Formula; Space group; Functional; Estimated energy band gap [eV]
Ca5CuSb3F4; Pc; ML-HSE; 0.40
KLiCuPO4; C2221; ML-HSE; 4.23
YB2As2N; P1, triclinic; ML-HSE; 0.49
K2CaSn2S4; Pm; ML-HSE; 1.54
C6H10S; C2/c, monoclinic; ML-HSE; 4.45
AgMn2Rb3Se6; C2/m, monoclinic; ML-HSE; 0.00
URbLiO4; I4mm, tetragonal; ML-HSE; 3.93
CuGaZn2F12; P1, triclinic; ML-HSE; 2.05
NiSrS3; P63/mmc, hexagonal; ML-HSE; 0.28
Sr3Al2N4; Pnna; ML-HSE; 3.09
PtBe16Sb8Ir7As32; P2; ML-HSE; 0.00
C12H10TiN2O6; C2/c, monoclinic; ML-HSE; 3.64